Approximate values: calculated results with some random noise added.

For the ΔG_seg at grain boundaries for Cd in Rh at 700 K, the approximate r2SCAN value is about -0.7 eV.
The table lists the approximate r2SCAN ΔG_seg at grain boundaries for Na-doped Au at 400 K as -0.36 eV.
The predicted ΔG_seg at grain boundaries for Sb-doped Ag at 600 K, using approximate r2SCAN, is about -0.27 eV.
If you need the ΔG_seg at grain boundaries for Ru-doped W at 700 K, approximate r2SCAN gives about -1.36 eV.
Based on approximate r2SCAN, the ΔG_seg at grain boundaries for Y-doped Pd at 750 K is estimated at -0.38 eV.
